Rough figures, taken from calculations and perturbed at random

With approximate HSE06, we obtain for a complex of S in place of one O atom and S on the O site in monoclinic HfO2 (P21/c) (remark: a level of S_O–S_O may be missing) a (+4/+2) level measured from the valence band maximum of 1.78 eV.

Calculations on O on C's site next to P on Si's site in 4H-SiC with approximate HSE06 yield a ε(+2/+1) − E_V of 1.22 eV.

Calculations on a nearest-neighbor pair of W at a Hf site and substitutional Ga on the Hf sublattice in HfZrO4 (Pc) (an ordered alloy) with approximate HSE06 (remark: some electrons of Ga_Hf–W_Hf(-4) may be the host's own; a level of Ga_Hf–W_Hf may be missing) yield a -2/-4 thermodynamic level (from VBM) of 5.1 eV.

With approximate HSE06, we obtain for Y on the Al site paired with a V_O vacancy in α-Al2O3 a binding energy for Y_Al(0) + v_O(-1) → Y_Al–v_O(-1) of 1.9 eV.

With approximate HSE06, we obtain for the Cd_Ga-Sn_Ga complex in wurtzite GaN a neutral-state association energy of 3.41 eV.

Calculations on the Hf_Zr substitutional defect adjacent to the Hf_Zr substitutional defect in monoclinic ZrO2 (P21/c) with approximate HSE06 yield a reaction energy gain for Hf_Zr(0) + Hf_Zr(0) → Hf_Zr–Hf_Zr(0) of -0.24 eV.

With approximate HSE06, we obtain for Sb on the Si sublattice adjacent to a single Pt atom replacing Si in silicon a thermodynamic charge transition level (+1/0) from the valence band of 0.4 eV.

With approximate HSE06, we obtain for Al on B's site next to C on N's site in bulk hexagonal BN an association energy for Al_B(0) + C_N(-1) → Al_B–C_N(-1) of -0.63 eV.